Estimated by a model fitted to DFT

a film of tetragonal Mo2N (001) on tetragonal Mo3B2 (100) was studied in surrogate r2SCAN+rVV10, where its interfacial work of separation equals 5.15 J m-2.
Within surrogate r2SCAN+rVV10, a film of orthorhombic BaPd (010) on rhombohedral Sb (0001) is found to have an interfacial work of separation of 0.86 J m-2.
a film of orthorhombic Sn2S3 (101) on α-CaF2 (110) was studied in surrogate r2SCAN+rVV10, where its interfacial work of separation equals 0.25 J m-2.
Within surrogate r2SCAN+rVV10, a film of tetragonal CdSnP2 (100) on tetragonal AlInP2 (100) [zincblende (110)] is found to have an interfacial work of separation of 1.11 J m-2.
a film of tetragonal BaWO4 (112) on orthorhombic KO (111) was studied in surrogate r2SCAN+rVV10, where its interfacial work of separation equals 0.28 J m-2.
a film of orthorhombic Ca2SiO4 (100) on trigonal MgI2 (01-11) was studied in surrogate r2SCAN+rVV10, where its interfacial work of separation equals 0.96 J m-2.
a film of hexagonal PdTe (10-10) on tetragonal AlGaAs2 (100) [zincblende (110)] was studied in surrogate r2SCAN+rVV10 (remark: this method failed a lab check: work of separation), where its interfacial work of separation equals 1.03 J m-2.
a film of hexagonal Ho (0001) on C49 ZrSi2 (010) was studied in surrogate r2SCAN+rVV10, where its interfacial work of separation equals 3.62 J m-2.
a film of cubic PrH2 (111) on tetragonal Ta2Si (112) was studied in surrogate r2SCAN+rVV10, where its interfacial work of separation equals 2.36 J m-2.
a film of tetragonal Sr3Ti2O7 (001) on cubic AlAs (110) was studied in surrogate r2SCAN+rVV10, where its interfacial work of separation equals 1.09 J m-2.
a film of cubic CoGa (110) on orthorhombic LaRhO3 (100) was studied in surrogate r2SCAN+rVV10 (remark: this method failed a lab check: work of separation), where its interfacial work of separation equals 2.04 J m-2.
a film of tetragonal NbPd3 (101) on tetragonal CuGaTe2 (110) was studied in surrogate r2SCAN+rVV10 (remark: this method failed a lab check: work of separation), where its interfacial work of separation equals 2.47 J m-2.